Surrogate-model predictions

We ran ML-estimated HSE06 on Ta on Hf's site next to interstitial Ni in monoclinic HfO2 [P21/c] and found that its binding energy (positive if they attract) (between neutral defects) is 0.41 eV. When substitutional Cl on the O site next to substitutional Na on the Y site in cubic Y2O3 [Ia-3] is calculated with surrogate HSE06, the binding energy (positive if they attract) (Cl_O(+3) + Na_Y(0) → Cl_O–Na_Y(+3)) is 2.17 eV. We ran ML-HSE06 on substitutional Hf on the Ge site next to substitutional Na on the Ge site in alpha-quartz GeO2 and found that its binding energy (positive if they attract) (Hf_Ge(0) + Na_Ge(-2) → Hf_Ge–Na_Ge(-2)) is 0.61 eV. We ran surrogate HSE06 on a Fe interstitial next to a H interstitial in c-BN and found that its binding energy (positive if they attract) (Fermi level at the valence band's top) is -0.84 eV.